At the ML-r²SCAN with HSE06 band edges level, substitutional holmium on the lanthanum site (Ho_La) in LaTa3O9 in C2/m, no. 12 (in the growth that favours it most) (remark: further charges may be stable) shows a formation energy with Fermi level in mid gap of 0.58 eV.

According to ML-r²SCAN with HSE06 band edges, substitutional calcium on the aluminum site (Ca_Al) in Al2Ge2O7 in C2/c, no. 15 (in the growth that favours it most) (remark: further charges may be stable) has a formation energy with Fermi level in mid gap of 2.25 eV.

According to ML-r²SCAN+rVV10 with HSE06 band edges, substitutional silicon on the gallium site (Si_Ga) in Ga3ScSb4 in P-43m, no. 215 (in the growth that favours it most) (remark: further charges may be stable) has a formation energy with Fermi level in mid gap of 0.78 eV.

According to ML-r²SCAN with HSE06 band edges, F on Se's site in CuAlSeS in I212121 (in the growth that favours it most) (remark: further charges may be stable) has a formation energy with Fermi level in mid gap of 2.09 eV.

At the ML-r²SCAN with HSE06 band edges level, As on P's site in GaAl3P4 in P-43m (in the growth that favours it most) (remark: further charges may be stable) shows a formation energy with Fermi level in mid gap of 0.19 eV.

At the ML model of the study of a defect (r²SCAN, against HSE06's band edges) level, interstitial magnesium (Mg_i) in SrZrTeO6 in C2/c, no. 15 (remark: further charges may be stable) shows a defect's formation energy in mid-gap, under the growth that favours it of 0.90 eV.

According to ML-r²SCAN with HSE06 band edges, substitutional lanthanum on the barium site (La_Ba) in Ba7Zr(BO3)6 in R-3, no. 148 (in the growth that favours it most) (remark: further charges may be stable) has a formation energy with Fermi level in mid gap of -0.86 eV.

According to an ML model of the study of a defect (r²SCAN+rVV10, against HSE06's band edges), substitutional manganese on the copper site (Mn_Cu) in ordered CuGaTe1.5S0.5 in C2, no. 5 (remark: further charges may be stable) has a defect's formation energy in mid-gap, under the growth that favours it of 0.61 eV.

According to ML-r²SCAN with HSE06 band edges, a hafnium vacancy (V_Hf) in K2MgHfO4 in P2/m, no. 10 (in the growth that favours it most) (remark: further charges may be stable) has a formation energy with Fermi level in mid gap of 1.95 eV.

At the ML model of the study of a defect (r²SCAN, against HSE06's band edges) level, interstitial magnesium (Mg_i) in CuInSnSe4 in I-4, no. 82 (remark: further charges may be stable) shows a defect's formation energy in mid-gap, under the growth that favours it of 1.15 eV.

At the ML-r²SCAN+rVV10 with HSE06 band edges level, a manganese vacancy (V_Mn) in Li2MnS3 in C2/m, no. 12 (in the growth that favours it most) (remark: further charges may be stable) shows a formation energy with Fermi level in mid gap of 2.29 eV.

According to an ML model of the study of a defect (r²SCAN, against HSE06's band edges), substitutional phosphorus on the silicon site (P_Si) in BeZnSi2As4 in I-4, no. 82 (remark: further charges may be stable) has a defect's formation energy in mid-gap, under the growth that favours it of 1.07 eV.

At the ML model of the study of a defect (r²SCAN, against HSE06's band edges) level, interstitial zinc (Zn_i) in CuGe12Si16P3 in P1, no. 1 (remark: further charges may be stable) shows a defect's formation energy in mid-gap, under the growth that favours it of 1.81 eV.

According to ML-r²SCAN with HSE06 band edges, substitutional nitrogen on the arsenic site (N_As) in boron subarsenide (B6As) (in the growth that favours it most) (remark: further charges may be stable) has a formation energy with Fermi level in mid gap of 2.62 eV.

According to ML-r²SCAN with HSE06 band edges, substitutional silver on the zinc site (Ag_Zn) in Zn2As2O7 in C2/c, no. 15 (in the growth that favours it most) (remark: further charges may be stable) has a formation energy with Fermi level in mid gap of 1.53 eV.

At the ML model of the study of a defect (r²SCAN, against HSE06's band edges) level, the oxygen self-interstitial (O_i) in ordered PbZr0.75Hf0.25O3 in I4mm, no. 107 (remark: further charges may be stable) shows a defect's formation energy in mid-gap, under the growth that favours it of 1.06 eV.

At the ML model of the study of a defect (r²SCAN, against HSE06's band edges) level, interstitial lithium (Li_i) in CaGa2SnN4 in I-42m, no. 121 (remark: further charges may be stable) shows a defect's formation energy in mid-gap, under the growth that favours it of 0.21 eV.

According to ML-r²SCAN+rVV10 with HSE06 band edges, a zinc-on-manganese antisite defect (Zn_Mn) in ZnMn3Te4 in I-42m, no. 121 (in the growth that favours it most) (remark: further charges may be stable) has a formation energy with Fermi level in mid gap of 0.06 eV.

At the ML-r²SCAN with HSE06 band edges level, substitutional nitrogen on the sulfur site (N_S) in Y3CuGeS7 in P63, no. 173 (in the growth that favours it most) (remark: further charges may be stable) shows a formation energy with Fermi level in mid gap of 2.20 eV.

At the ML model of the study of a defect (r²SCAN, against HSE06's band edges, with one trapped carrier's self-interaction removed) level, interstitial In in Y3InO6 in R-3 (remark: further charges may be stable) shows a defect's formation energy in mid-gap, under the growth that favours it of 2.91 eV.

At the ML-r²SCAN+rVV10 with HSE06 band edges level, substitutional lithium on the calcium site (Li_Ca) in CaAgAcSe3 in P21/m, no. 11 (in the growth that favours it most) (remark: further charges may be stable) shows a formation energy with Fermi level in mid gap of 0.25 eV.

According to an ML model of the study of a defect (r²SCAN+rVV10, against HSE06's band edges, with one trapped carrier's self-interaction removed), substitutional tin on the arsenic site (Sn_As) in Ca14InSi9As19 in C2/m, no. 12 (remark: further charges may be stable) has a defect's formation energy in mid-gap, under the growth that favours it of 1.36 eV.

At the ML-r²SCAN with HSE06 band edges level, Fe on Cs's site in Cs4Bi2O5 in C2/m (in the growth that favours it most) (remark: further charges may be stable) shows a formation energy with Fermi level in mid gap of 2.23 eV.

According to an ML model of the study of a defect (r²SCAN, against HSE06's band edges), substitutional antimony on the germanium site (Sb_Ge) in ordered Sn0.75Ge0.25O2 in Immm, no. 71 (remark: further charges may be stable) has a defect's formation energy in mid-gap, under the growth that favours it of -1.56 eV.

According to an ML model of the study of a defect (r²SCAN+rVV10, against HSE06's band edges, with one trapped carrier's self-interaction removed), substitutional lithium on the calcium site (Li_Ca) in CaTe in P63/mmc, no. 194 (remark: further charges may be stable) has a defect's formation energy in mid-gap, under the growth that favours it of 0.03 eV.

At the ML-r²SCAN+rVV10 with HSE06 band edges level, substitutional indium on the tin site (In_Sn) in Li2SnSe2S in Cmc21, no. 36 (in the growth that favours it most) (remark: further charges may be stable) shows a formation energy with Fermi level in mid gap of 0.48 eV.

According to ML-r²SCAN+rVV10 with HSE06 band edges, interstitial copper (Cu_i) in ordered Mg0.5Zn0.5Se in Pmn21, no. 31 (in the growth that favours it most) (remark: further charges may be stable) has a formation energy with Fermi level in mid gap of 1.13 eV.

According to ML-r²SCAN with HSE06 band edges, interstitial lithium (Li_i) in SrSeO3 in P21/m, no. 11 (in the growth that favours it most) (remark: further charges may be stable) has a formation energy with Fermi level in mid gap of 0.97 eV.

At the ML model of the study of a defect (r²SCAN, against HSE06's band edges) level, interstitial zinc (Zn_i) in ordered Ga0.5Al0.5Sb0.5As0.5 in R3m, no. 160 (remark: further charges may be stable) shows a defect's formation energy in mid-gap, under the growth that favours it of 1.85 eV.

At the ML-r²SCAN with HSE06 band edges level, Co on Mg's site in Mg3BaSe4 in Pmn21 (in the growth that favours it most) (remark: further charges may be stable) shows a formation energy with Fermi level in mid gap of 0.35 eV.

At the ML-r²SCAN+rVV10 with HSE06 band edges level, substitutional gallium on the zinc site (Ga_Zn) in Ba2Zn3Se5 in Pca21, no. 29 (in the growth that favours it most) (remark: further charges may be stable) shows a formation energy with Fermi level in mid gap of 0.11 eV.

At the ML-r²SCAN with HSE06 band edges level, substitutional oxygen on the sulfur site (O_S) in BiAl2S4 in P4/nnc, no. 126 (in the growth that favours it most) (remark: further charges may be stable) shows a formation energy with Fermi level in mid gap of 1.12 eV.